Task: estimate the ML-r2SCAN + SOC result for C14H32N6 (space group Pnnm, #58).
Answer: r²SCAN bandgap including SOC 3.77 eV

Q: What does ML-r2SCAN + SOC give for N3SrTc (space group C2/c, #15)?
A: The linear spin-splitting coefficient of the conduction band is 0.0000 eV Å.

Task: estimate the ML-r2SCAN+U result for NaFeF3 (space group Pnma) (at 300 K).
Answer: wave-like tunneling share of κ_L in percent 31.8

Q: What does ML-DFT-r2SCAN give for B6CCu (space group Amm2, #38)?
A: The maximum shear piezoelectric charge constant is 1.64 pC/N.

Task: estimate the ML-DFT-HSE06 result for Br4CsIn (space group Pnna, #52).
Answer: estimated minimum vertical gap between the valence and conduction bands 4.18 eV

Q: What does ML-DFT-r2SCAN give for AgGe3TePt15 (space group P21/c)?
A: The 66 component of the elastic stiffness tensor in Voigt notation is 64.8 GPa.

Task: estimate the ML-DFT-r2SCAN result for Y18Cu18MoPt12 (space group Ama2).
Answer: elastic modulus 97 GPa

Task: estimate the ML-DFT-r2SCAN result for Al2Pd3Re3Zr2 (space group Cm, #8).
Answer: daylight transmission at 10 nm thickness 18.4 %

Task: estimate the ML-r2SCAN shifted to the HSE06 gap result for CuInS3Sc (space group Cm, #8).
Answer: RI (long-wavelength limit) 2.94

Task: estimate the ML-r2SCAN+U result for O9Pb3SeV2 (space group R3m, #160).
Answer: energy of the lowest non-ferromagnetic order relative to the ferromagnetic state -2 meV per magnetic atom

Task: estimate the ML-r2SCAN+rVV10 result for La4C2Se3N5 (space group C2/m) (at 300 K).
Answer: lattice thermal conductivity of a polycrystal with 100 nm grains 2.01 W/m-K

Task: estimate the ML-DFT-r2SCAN result for Nb3CrRu2 (space group P4/mmm).
Answer: R at λ = 650 nm 61.3 %

Task: estimate the ML-DFT-r2SCAN result for Ag2Al2La (space group Imm2, #44).
Answer: cohesive energy E_c 3.71 eV/atom

Task: estimate the ML-DFT-r2SCAN result for Al2InO6Sc (space group P2/m, #10).
Answer: formation enthalpy with spin-orbit coupling -3.03 eV/atom

Q: What does ML-DFT-r2SCAN give for InNSnY4 (space group Pmn21, #31)?
A: The transverse acoustic velocity is 2.74 km/s.

Task: estimate the ML-DFT-r2SCAN result for CuFePtSb (space group F-43m, #216).
Answer: interband ε_2 at 1 eV 29.6